Compound, Symmetry, System, Theory, Specific surface energy [J/m²]
BiCa2Li3, R-3m, (01-12) facet, ML-r2SCAN+rVV10, 0.58
Ni6InBi, P4/mmm, (110) surface, ML-r2SCAN+rVV10, 1.69
Mn3GaP2, P-62m, (10-10) surface, ML-DFT (r2SCAN), 1.19
Ni15Co32Mn, Cm, (11-1) facet, ML-DFT (r2SCAN), 2.60
Ge4Te3S, P-1, (1-12) surface, ML-r2SCAN+D4, 0.25
LiCa3NiP3O12, Cc, (130) facet, ML-DFT (r2SCAN), 0.85
HfN, P63/mmc, (0001) surface, ML-DFT (r2SCAN), 2.60
TbBiO2Br2, P4mm, (001) surface, ML-r2SCAN+rVV10, 0.22
TiY15Ra8O32, C2/m, (20-1) facet, ML-DFT (r2SCAN), 0.94
CaSr2N2, Ibam, (121) facet, ML-r2SCAN+rVV10, 0.86
AlZn2RbTe4, I-42m, (001) facet, ML-r2SCAN+rVV10, 0.38
ZnCuAgSiS4, I-4, (110) facet, ML-r2SCAN+rVV10, 0.74